amorphous S oxynitride with 32% N
functional: ML-HSE
remark: a learned potential made the glass
predicted energy gap including band tails: 4.00 eV

Si–Al–O–N glass (20.7 at.% Si, 18.3 at.% Al, 45.1 at.% O and 15.9 at.% N)
functional: ML-HSE
remark: a learned potential made the glass
predicted energy gap including band tails: 4.57 eV

amorphous Ta63S29Ti8 oxide
functional: ML-HSE
remark: a learned potential made the glass
predicted energy gap including band tails: 4.40 eV

amorphous Ge41Si10Sb4Se35Ga10
functional: ML-HSE
remark: a learned potential made the glass
predicted Eg excluding tail states: 1.71 eV

amorphous As21Ge9S70
functional: ML-r2SCAN+D3
remark: a learned potential made the glass
predicted Eg excluding tail states: 2.29 eV

Si–Ta–Al–Mg–O glass (13.6 at.% Si, 9.5 at.% Ta, 7.8 at.% Al, 3.1 at.% Mg and 65.9 at.% O)
functional: ML-HSE
remark: a learned potential made the glass
predicted energy gap including band tails: 5.01 eV

amorphous Sr47Si34Al19 oxide
functional: ML-HSE
remark: a learned potential made the glass
predicted energy gap including band tails: 5.17 eV

Si–Ta–O glass (31.8 at.% Si, 1.3 at.% Ta and 66.9 at.% O)
functional: ML-r²SCAN
remark: a learned potential made the glass
predicted energy gap including band tails: 4.99 eV

amorphous As80Al11Sc9 oxynitride with 9% N
functional: ML-r²SCAN
remark: a learned potential made the glass
predicted energy gap including band tails: 3.02 eV

amorphous Ga20Te80
functional: ML-r2SCAN+D3
remark: a learned potential made the glass
predicted Eg excluding tail states: 0.93 eV

Si–Al–O–N glass (28.6 at.% Si, 8.1 at.% Al, 51.3 at.% O and 12 at.% N)
functional: ML-r²SCAN
remark: a learned potential made the glass
predicted energy gap including band tails: 4.04 eV

Si–Al–Y–O glass (22.1 at.% Si, 10 at.% Al, 3.6 at.% Y and 64.4 at.% O)
functional: ML-HSE
remark: a learned potential made the glass
predicted energy gap including band tails: 5.84 eV

Si–Mg–O–N glass (23.3 at.% Si, 16.2 at.% Mg, 55.6 at.% O and 4.8 at.% N)
functional: ML-HSE
remark: a learned potential made the glass
predicted energy gap including band tails: 4.75 eV

GeSbTeSe glass (atomic ratio Ge:Sb:Te:Se = 35:7:36:22)
functional: ML-r2SCAN+D3
remark: a learned potential made the glass
predicted Eg excluding tail states: 1.10 eV

amorphous Ga89Sr11 oxide
functional: ML-HSE
remark: a learned potential made the glass
predicted energy gap including band tails: 4.15 eV

GeSiTeS glass (atomic ratio Ge:Si:Te:S = 16:52:9:23)
functional: ML-r2SCAN+D3
remark: a learned potential made the glass
predicted Eg excluding tail states: 1.52 eV

GaGeSbSe glass (atomic ratio Ga:Ge:Sb:Se = 10:7:16:67)
functional: ML-HSE
remark: a learned potential made the glass
predicted Eg excluding tail states: 1.82 eV

amorphous As89Mg11 oxynitride with 29% N
functional: ML-HSE
remark: a learned potential made the glass
predicted energy gap including band tails: 3.32 eV

amorphous As35Ge19S34Te12
functional: ML-r2SCAN+D3
remark: a learned potential made the glass
predicted Eg excluding tail states: 1.50 eV

Si–Mg–O–N glass (25.6 at.% Si, 13.2 at.% Mg, 55.1 at.% O and 6.1 at.% N)
functional: ML-HSE
remark: a learned potential made the glass
predicted energy gap including band tails: 4.75 eV

Mg–Si–Ta–O–N glass (27.8 at.% Mg, 12.6 at.% Si, 4.5 at.% Ta, 36.9 at.% O and 18.2 at.% N)
functional: ML-r²SCAN
remark: a learned potential made the glass
predicted energy gap including band tails: 3.04 eV

amorphous Sb39Y35Al26 oxynitride with 31% N
functional: ML-r²SCAN
remark: a learned potential made the glass
predicted energy gap including band tails: 2.50 eV

SiAsSe glass (atomic ratio Si:As:Se = 8:32:60)
functional: ML-HSE
remark: a learned potential made the glass
predicted Eg excluding tail states: 2.38 eV

amorphous Ta45Mg35As20 oxide
functional: ML-r²SCAN
remark: a learned potential made the glass
predicted energy gap including band tails: 3.74 eV